Machine-learning estimates, not calculations

ML-estimated r2SCAN predicts that Ni migration by the vacancy mechanism in HfO2 in Pca21 (polar orthorhombic, on Hf's site, paired with a vacancy of Hf, charge +2) has a migration barrier of 2.82 eV.
ML-predicted HSE06 predicts that the Sb–B complex (Sb(Ge)–B(Ge)) in alpha-germanium has a pairing energy (> 0 is attractive) for neutral pair from neutral constituents of 1.09 eV.
ML-predicted HSE06 predicts that Al on Ge's site next to Ti on Ge's site in α-quartz GeO2 in P3121 has a pairing energy (> 0 is attractive) for (Al(Ge)–Ti(Ge))′ from Al(Ge)′ + Ti(Ge)× of -0.03 eV.
ML-HSE06 predicts that the Na–Ag complex (Na(Ga)–Ag(Ga)) in 3C-gallium phosphide has a pairing energy (> 0 is attractive) for (Ag(Ga)–Na(Ga))′ from Ag(Ga)× + Na(Ga)′ of 0.48 eV.
ML-predicted HSE06 gives the vacancy–Li complex (V(Be)–Li(Be)) in wurtzite beryllium oxide in P6_3mc, hexagonal a pairing energy (> 0 is attractive) for (Li(Be)–V(Be))′ from Li(Be)′ + V(Be)× of 0.69 eV.
estimated HSE06 gives F on O's site next to Sn on Al's site in alpha-Al2O3 in R-3c a pairing energy (> 0 is attractive) for (F(O)–Sn(Al))′′′′ from F(O)′ + Sn(Al)′ + 2 e⁻ of 2.16 eV.
ML-HSE06 predicts that the vacancy–N complex (V(Sb)–N(Sb)) in gallium antimonide-I has a pairing energy (> 0 is attractive) for neutral pair from neutral constituents of 0.41 eV.
ML-estimated HSE06 gives the vacancy–K complex (V(Zr)–K(Zr)) in monoclinic HZO in Pc, monoclinic (an ordered alloy) a pairing energy (> 0 is attractive) for E_F at the CBM of -0.9 eV.